Values estimated by a neural network for known or invented materials (not simulated directly):

Task: estimate the ML-r²SCAN result for Al4 Mg3 O2 Y4 Zn3 (P-3m1, trigonal).
Answer: shear modulus of elasticity 55 GPa

Task: estimate the ML-r²SCAN result for Ba6 Ir1 N2 (Pnnm, orthorhombic).
Answer: shear modulus of elasticity 6.7 GPa